Properties predicted by machine learning for known or invented materials

When HgMn2UO6 (space group P1) is calculated with ML-r²SCAN+U, the electron effective mass is 7.2 electron masses.
When triclinic Mn2Sc2SiO12 (space group P-1) is calculated with ML-r2SCAN, the electron effective mass is 8.9 electron masses.
When orthorhombic Ta2O5 (space group Pbam) is calculated with ML-r²SCAN+rVV10, the electron effective mass is 0.82 electron masses.
When monoclinic CaHfTaO5 (space group C2/c) is calculated with ML-r²SCAN+U, the electron effective mass is 1.68 electron masses.
When hexagonal HoCo(CN)6 (space group P6_3/mmc) is calculated with ML-r2SCAN, the electron effective mass is 1.96 electron masses.
When monoclinic Ho2TiO5 (space group P2_1/c) is calculated with ML-r2SCAN, the electron effective mass is 5.2 electron masses.
We ran ML-r²SCAN+rVV10 on KAuGeS3 (space group P21/m) and found that its electron effective mass is 0.47 electron masses.
When tetragonal Sr2YMnO5 (space group P-42m) is calculated with ML-r²SCAN+U, the electron effective mass is 1.28 electron masses.
When cubic ordered Ba0.5Sr0.5Br2 (space group Fm-3m) is calculated with ML-r²SCAN+rVV10, the electron effective mass is 0.49 electron masses.
When tetragonal CoTiO4 (space group I4_1md) is calculated with ML-r²SCAN+U, the electron effective mass is 3.7 electron masses.
When orthorhombic Rb2PbCO4 (space group Pmmn) is calculated with ML-r2SCAN, the electron effective mass is 0.73 electron masses.
We ran ML-r2SCAN on monoclinic InTaF6 (space group P2/c) and found that its electron effective mass is 6.3 electron masses.
We ran ML-r2SCAN on BaSm2CuO5 (space group Pnma) and found that its electron effective mass is 14.2 electron masses.
We ran ML-r2SCAN on tetragonal Li2RaP2 (space group I4/mmm) and found that its electron effective mass is 0.48 electron masses.
We ran ML-r2SCAN on orthorhombic Cd3Nb2O8 (space group Cmce) and found that its electron effective mass is 0.46 electron masses.
When trigonal Mg10(O2)(PO4)6 (space group P-3) is calculated with ML-r2SCAN, the electron effective mass is 2.8 electron masses.
When hexagonal SrMoN2 (space group P6_3/mmc) is calculated with ML-HSE06 with spin-orbit coupling where it matters, over all directions, the electron effective mass is 0.52 electron masses.
We ran ML-r²SCAN+rVV10 on monoclinic K2Sc2ZrTe6 (space group C2/m) and found that its electron effective mass is 0.76 electron masses.
When BeSe (space group Pbca) is calculated with ML-r²SCAN+rVV10, the electron effective mass is 0.44 electron masses.
We ran ML-r²SCAN+rVV10 on triclinic Y(NH3)Br3 (space group P-1) and found that its electron effective mass is 2.44 electron masses.
When C12H16N6NiO2S2 (space group P-1) is calculated with ML-r²SCAN+rVV10, the electron effective mass is 9.7 electron masses.
When orthorhombic LaAgSnTe3 (space group Cmcm) is calculated with ML-r²SCAN+rVV10, the electron effective mass is 0.44 electron masses.
When trigonal PbCrMoO6 (space group P-3) is calculated with ML-r2SCAN, the electron effective mass is 3.3 electron masses.
When tetragonal HfSnO4 (space group P-42_1m) is calculated with ML-r2SCAN, the electron effective mass is 0.39 electron masses.
We ran ML-r2SCAN on monoclinic SbAl(YO3)2 (space group C2) and found that its electron effective mass is 1.12 electron masses.
When Zn3O2Se (space group P42/mnm) is calculated with ML-r²SCAN+rVV10, the electron effective mass is 0.176 electron masses.
When Y14ZnSi2Mo7O40 (space group P-1) is calculated with ML-r2SCAN, the electron effective mass is 7.3 electron masses.
When KAuUSe3 (space group Cmcm) is calculated with ML-r²SCAN+rVV10, the electron effective mass is 3.9 electron masses.
We ran ML-r2SCAN on rhombohedral AlMo3O6 (space group R-3) and found that its electron effective mass is 5.8 electron masses.
We ran ML-r²SCAN+rVV10 on C8H14PbO12 (space group P-1) and found that its electron effective mass is 5.1 electron masses.
We ran ML-r²SCAN+U on tetragonal CsCeCu2F8 (space group I422) and found that its electron effective mass is 5.9 electron masses.
We ran ML-r2SCAN on orthorhombic Na2YHo2TiO3F9 (space group Cmcm) and found that its electron effective mass is 14.4 electron masses.